hexagonal SrCuAs(0001) covered by tetragonal MoO₂(101) was studied in ML-r2SCAN+rVV10 with HSE06 band edges (remark: this method failed a lab check), where its electron barrier equals 0.8 eV.
cubic BAs(110) covered by tetragonal Pd₄Se(110) was studied in ML-r2SCAN+rVV10 with HSE06 band edges (remark: this method failed a lab check), where its electron barrier equals 1.4 eV.
trigonal BaSb₂O₆(10-12) covered by trigonal PtSe₂(0001) was studied in ML-r2SCAN+rVV10 with HSE06 band edges (remark: this method failed a lab check), where its electron barrier equals 1.7 eV.
cubic SrTiO₃(110) covered by tetragonal Ta₃B₂(100) was studied in ML-r2SCAN+rVV10 with HSE06 band edges (remark: this method failed a lab check), where its electron barrier equals 0.1 eV.
Within ML-r2SCAN+rVV10 with HSE06 band edges, ferroelectric orthorhombic ZrO₂(100) covered by MAX-phase Ti₂AlN(0001) (remark: this method failed a lab check) is found to have an electron barrier of 0.9 eV.
Within ML-r2SCAN+rVV10 with HSE06 band edges, cubic CsHgF₃(110) covered by monoclinic CuAl(001) (remark: this method failed a lab check) is found to have an electron barrier of 0.1 eV.
Within ML-r2SCAN+rVV10 with HSE06 band edges, Fd-3m MgCu2(110) on R-3m Ba3P2O8(0001) (remark: this method failed a lab check) is found to have an electron barrier of 2.4 eV.
Within ML-r2SCAN+rVV10 with HSE06 band edges, cubic CdS(110) covered by cubic LuMg(110) (remark: this method failed a lab check) is found to have an electron barrier of -0.2 eV.
Within ML-r2SCAN+rVV10 with HSE06 band edges, tetragonal Na₂HgO₂(001) covered by hexagonal Zn(0001) (remark: this method failed a lab check) is found to have an electron barrier of 0.9 eV.
Within ML-r2SCAN+rVV10 with HSE06 band edges, hexagonal BeO(11-20) covered by rhombohedral Ti₅Al₂C₃(0001) (remark: this method failed a lab check) is found to have an electron barrier of 4.4 eV.
cubic ZrO₂(111) covered by tetragonal Mo₃B₂(110) was studied in ML-r2SCAN+rVV10 with HSE06 band edges (remark: this method failed a lab check), where its electron barrier equals 1.4 eV.
Pa-3 PdAs2(100) on Fm-3m KCl(100) was studied in ML-r2SCAN+rVV10 with HSE06 band edges (remark: this method failed a lab check), where its electron barrier equals 4.0 eV.
Within ML-r2SCAN+rVV10 with HSE06 band edges, ferroelectric orthorhombic HfO₂(100) covered by cubic V₃Ge(100) (remark: this method failed a lab check) is found to have an electron barrier of 1.6 eV.
Pmmn TaNi3(100) on Pnma YAlO3(001) was studied in ML-r2SCAN+rVV10 with HSE06 band edges (remark: this method failed a lab check), where its electron barrier equals 3.3 eV.
Pbcn Mo2C(010) on F-43m ZnTe(110) was studied in ML-r2SCAN+rVV10 with HSE06 band edges (remark: this method failed a lab check), where its electron barrier equals 1.0 eV.
rhombohedral Sr₃P₂O₈(0001) covered by TaN(11-20) [P-6m2] was studied in ML-r2SCAN+rVV10 with HSE06 band edges (remark: this method failed a lab check), where its electron barrier equals 2.2 eV.
hexagonal BeO(10-10) covered by WC-type MoP(10-10) was studied in ML-r2SCAN+rVV10 with HSE06 band edges (remark: this method failed a lab check), where its electron barrier equals 5.5 eV.
orthorhombic Rb₂S₅(001) covered by bcc W(110) was studied in ML-r2SCAN+rVV10 with HSE06 band edges (remark: this method failed a lab check), where its electron barrier equals 1.7 eV.
tetragonal BaTiO₃(110) covered by hexagonal NbB₂(11-20) was studied in ML-r2SCAN+rVV10 with HSE06 band edges (remark: this method failed a lab check), where its electron barrier equals 0.1 eV.
P42/mnm TaO2(110) on I-42d CaGeN2(001) was studied in ML-r2SCAN+rVV10 with HSE06 band edges (remark: this method failed a lab check), where its electron barrier equals 2.0 eV.
orthorhombic CaB₂O₄(001) covered by cubic LaRh₂(100), lattice match 2 was studied in ML-r2SCAN+rVV10 with HSE06 band edges (remark: this method failed a lab check), where its electron barrier equals 2.5 eV.
Within ML-r2SCAN+rVV10 with HSE06 band edges, cubic LaAlO₃(110) covered by hexagonal TaB₂(10-11) (remark: this method failed a lab check) is found to have an electron barrier of 0.9 eV.
orthorhombic SrCaSi(001) covered by hexagonal Zr₃Al₃C₅(0001), lattice match 2 was studied in ML-r2SCAN+rVV10 with HSE06 band edges (remark: this method failed a lab check), where its electron barrier equals 0.5 eV.
cubic Bi₄Si₃O₁₂(100) covered by fcc Cu(110) was studied in ML-r2SCAN+rVV10 with HSE06 band edges (remark: this method failed a lab check), where its electron barrier equals 2.0 eV.
Within ML-r2SCAN+rVV10 with HSE06 band edges, cubic Cu₃NbS₄(100) covered by hexagonal Pt₂Si₃(0001) (remark: this method failed a lab check) is found to have an electron barrier of 0.7 eV.
Within ML-r2SCAN+rVV10 with HSE06 band edges, orthorhombic BaGeO₃(001) covered by B2 TbMg(110) (remark: this method failed a lab check; 4f levels left out) is found to have an electron barrier of 0.2 eV.
Within ML-r2SCAN+rVV10 with HSE06 band edges, cubic RbBr(100) covered by cubic NiAl(110), lattice match 3 (remark: this method failed a lab check) is found to have an electron barrier of 2.9 eV.
Within ML-r2SCAN+rVV10 with HSE06 band edges, tetragonal InGaAs₂(001) [zincblende (100)] covered by bcc W(110) (remark: this method failed a lab check) is found to have an electron barrier of 0.2 eV.
monoclinic Al₂Ge₂O₇(11-1) covered by bcc Nb(110) was studied in ML-r2SCAN+rVV10 with HSE06 band edges (remark: this method failed a lab check), where its electron barrier equals 0.9 eV.
P63/mmc Ru(10-10) on I4/mmm Ca4Sb2O(001) was studied in ML-r2SCAN+rVV10 with HSE06 band edges (remark: this method failed a lab check), where its electron barrier equals 0.3 eV.
α-SnWO₄(010) covered by B2 YAg(110) was studied in ML-r2SCAN+rVV10 with HSE06 band edges (remark: this method failed a lab check), where its electron barrier equals 0.0 eV.
Within ML-r2SCAN+rVV10 with HSE06 band edges, monoclinic Lu₂WO₆(101) covered by hexagonal Ru(10-10) (remark: this method failed a lab check) is found to have an electron barrier of 1.0 eV.